These calculated values have been blurred a little, so none is exact.

[approximate DFT-r2SCAN] The segregation energy relative to bulk silicon for the Si/Si<sub>0.75</sub>Ge<sub>0.25</sub>(001) heterostructure with S replacing an interfacial Ge or Si atom (1.66×10¹⁴ per cm²) (remark: the alloy is an ordered stand-in) is about -0.06 eV.
Question: For Ge in place of Al or Ga at the interface of Al0.25Ga0.75N on GaN(0001) (0.95×10¹⁴ per cm²), what is the interfacial segregation energy relative to bulk Al<sub>0.25</sub>Ga<sub>0.75</sub>N in approximate DFT-r2SCAN? Answer: about -0.06 eV.
[approximate DFT-HSE06] The segregation energy relative to bulk germanium for interstitial copper at the interface of germanium grown on (001)-oriented silicon (1.69×10¹⁴ per cm²) (remark: another sort of site lies lower) is -0.3 eV.
The approximate DFT-r2SCAN result for the segregation energy relative to bulk germanium of Be in place of Ge at the interface of GaAs on Ge(001) (1.55×10¹⁴ per cm²) is about -0.48 eV.
The value we adopt for the approximate DFT-r2SCAN segregation energy relative to bulk germanium of Si<sub>0.5</sub>Ge<sub>0.5</sub> on Ge(001) with a substitutional Zn impurity (Ge or Si site) at the interface (1.55×10¹⁴ per cm²) (remark: the alloy is an ordered stand-in) is 0.01 eV.
The entry for S in place of Ge or Si at the interface of Si on Si0.75Ge0.25(001) (1.66×10¹⁴ per cm²) (remark: the alloy is an ordered stand-in) records the approximate DFT-r2SCAN segregation energy relative to bulk silicon as about -0.11 eV.
Turning to S in place of As at the interface of Al0.5Ga0.5As on GaAs(001) (1.56×10¹⁴ per cm²), the approximate DFT-HSE06 interfacial segregation energy relative to bulk Al<sub>0.5</sub>Ga<sub>0.5</sub>As amounts to about 0.1 eV.
Approximate DFT-r2SCAN interfacial segregation energy relative to bulk In<sub>0.5</sub>Ga<sub>0.5</sub>P for Sc substituting for Al, Ga or In at the In<sub>0.5</sub>Al<sub>0.5</sub>P/In<sub>0.5</sub>Ga<sub>0.5</sub>P(001) interface (0.78×10¹⁴ per cm²): about -0.1 eV.
Our approximate DFT-HSE06 estimate of the segregation energy relative to bulk silicon for Na as an interstitial at the interface of Si on Si0.75Ge0.25(001) (1.66×10¹⁴ per cm²) (remark: the alloy is an ordered stand-in) is about -0.2 eV.
Question: For N substituting for P at the In<sub>0.5</sub>Al<sub>0.5</sub>P/In<sub>0.5</sub>Ga<sub>0.5</sub>P(001) heterointerface (0.78×10¹⁴ per cm²), what is the interfacial segregation energy relative to bulk In<sub>0.5</sub>Al<sub>0.5</sub>P in approximate DFT-r2SCAN? Answer: -0.02 eV.
